These calculated values have been blurred a little, so none is exact

* wurtzite GaN, one Fe atom in place of a host Ga atom and Si on the Ga sublattice side by side: approximate HSE06 binding energy of the neutral pair 0.59 eV
* polar orthorhombic HfO2, 1NN complex of a single C atom replacing O with Si substituting for Hf: approximate HSE06 distance of the +2/+1 level below the conduction band 3.14 eV
* monoclinic ZrO2 (space group P21/c), complex of C on the O site and a Ge atom occupying a Zr site: approximate HSE06 binding energy (positive if they attract) (C_O(-2) + Ge_Zr(0) → C_O–Ge_Zr(-2)) 1.75 eV
* sapphire (Al2O3), complex of a C_Al substitution and a F atom occupying an O site: approximate HSE06 (remark: C_Al–F_O can rearrange into a lower defect) charge-conserving binding energy for C_Al(-1) + F_O(+1) → C_Al–F_O(0) 1.82 eV
* 3C-SiC, C on Si's site next to P on Si's site: approximate HSE06 binding energy with pair and constituents neutral -0.44 eV
* silicon, Bi_Si-Se_Si pair: approximate HSE06 binding energy in the neutral charge state 0.5 eV
* α-quartz SiO2 (space group P3221), nearest-neighbor pair of an O vacancy and substitutional C on the Si sublattice: approximate HSE06 (remark: C_Si–v_O(+2) may not be converged) complex binding energy, C_Si(0) + v_O(+2) → C_Si–v_O(+2) 3.25 eV
* Hf0.5Zr0.5O2 in hafnia's polar orthorhombic form, with Hf and Zr in alternate (001) planes, substitutional Ga on the Hf site adjacent to the Y-on-Zr substitution: approximate HSE06 defect-pair binding energy for Ga_Hf(-1) + Y_Zr(-1) → Ga_Hf–Y_Zr(-2) 0.17 eV